ML estimates (not calculations):

Within ML-DFT (r2SCAN), PdCuO3Sn2 (P63/mmc) is found to have a cohesive energy with spin-orbit coupling of 4.24 eV/atom. PdAs<sub>3</sub>Se<sub>6</sub> (P2<sub>1</sub>/m, monoclinic) was studied in ML-r2SCAN+rVV10, where its cohesive energy with spin-orbit coupling equals 3.09 eV/atom.